formula & space group & system & theory & remark & result \\
\hline
Fe3Si4B4Mo3 & P21/m & B and Fe on each other's sites, charge: 0 & ML-r²SCAN & - & energy to exchange two nearby atoms 3.13 eV \\
amorphous Hf73Zr19Si8 oxynitride with 43% N & - & - & ML-r²SCAN+rVV10 & a learned potential made the glass & density 8.68 g/cm³ \\
Al2O3/InTc interface, interfacial oxygen 7 nm⁻² & - & - & ML-r²SCAN & a learned potential made the glass & unrelaxed work of separation 1.97 J/m² \\
ordered Hf0.5Ti0.5O2 & No. 13 & at 300 K & ML-r²SCAN & - & isotopically pure lattice thermal conductivity 5.4 W/(m K) \\